At the ML-r2SCAN level, CsRh4P12 in No. 204 shows an interband ε2 (0.5 eV) of 29.
At the ML-r2SCAN level, Ag2Ga5Mn5 in No. 12 shows an interband ε2 (0.5 eV) of 83.
At the ML-r2SCAN level, MnAgAu2 in No. 2 shows an interband ε2 (0.5 eV) of 77.
According to ML-r2SCAN, W2Ru5SiB2 in No. 127 has an interband ε2 (0.5 eV) of 17.
At the ML-r2SCAN level, Mg8CdAg8RuAu4 in Pm shows an interband ε2 (0.5 eV) of 128.
At the ML-r2SCAN level, Zr2GeZn16 in No. 160 shows an interband ε2 (0.5 eV) of 65.
According to ML-r2SCAN, Cr6AlMn in Pm-3 has an interband ε2 (0.5 eV) of 43.
According to ML-r2SCAN, Ca2Zn3Pd5Au8 in No. 3 has an interband ε2 (0.5 eV) of 77.
According to ML-r2SCAN, NbMo2Ru3 in No. 123 has an interband ε2 (0.5 eV) of 87.
At the ML-r2SCAN level, LaYFe2 in P4/mmm shows an interband ε2 (0.5 eV) of 48.
According to ML-r2SCAN, Sc5B in No. 1 has an interband ε2 (0.5 eV) of 50.
At the ML-r2SCAN level, Sc3Mg3PdPt2 in No. 189 shows an interband ε2 (0.5 eV) of 96.